Machine-learning estimates, not calculations

[surrogate HSE06] HfZrO4 (Pc), substitutional Zn on the Zr sublattice beside W substituting for Zr, an ordered alloy (remark: shallow levels aren't counted): location of ε(-2/-3) above the valence band edge = 5.03 eV
[ML-HSE06] diamond-cubic Ge, Au_Ge-Si_Ge pair: pair binding energy for a Fermi level at mid-gap = -0.02 eV
[surrogate HSE06] wurtzite ZnO (P63mc), Cd on the Zn sublattice paired with Ta occupying one Zn site at nearest-neighbour distance: binding energy (positive if they attract) (Cd_Zn(0) + Ta_Zn(+1) → Cd_Zn–Ta_Zn(+1)) = 0.15 eV
[estimated HSE06] bulk 2H-WS2, Zn_W substitutional defect and Nb at a site normally held by W side by side: binding energy of the complex formed via Nb_W(-1) + Zn_W(-2) → Nb_W–Zn_W(-3) = -1.05 eV
[ML-estimated HSE06] monoclinic Ga2O3, first-neighbour pair formed by Be substituting for Ga and substitutional C on the Ga site: binding energy with pair and constituents neutral = 3.61 eV
[ML-estimated HSE06] cubic GaAs, C_Ga substitution next to Cl replacing an As atom (remark: shallow levels aren't counted): transition level above valence band (+1/0) = 1.07 eV
[ML-HSE06] BeO, interstitial Ru, q = +2, wurtzite: diffusion barrier = 2.13 eV
[estimated r2SCAN] HfO2 (Pca21), migration of interstitial Co, polar orthorhombic, charge +2: kinetic barrier to long-range diffusion = 2.71 eV
[ML-r2SCAN] θ-Al2O3, F_int with charge +1: migration barrier = 1.31 eV
[ML-estimated HSE06 hybrid DFT] 4H-SiC (P63mc), Sb on Si's site next to vanadium (V, which isn't a vacancy) on Si's site: association energy (positive = bound) for neutral defects = 1.69 eV
[ML-estimated HSE06] cubic Y2O3 (Ia-3), Mn_i defect and substitutional Mo on the Y site side by side: binding energy (positive if they attract) (between neutral defects) = 0.97 eV
[surrogate HSE06] diamond cubic Si, Cr_i-Mn_i pair (remark: shallow levels aren't counted): thermodynamic +2/+1 level above the valence band = 0.37 eV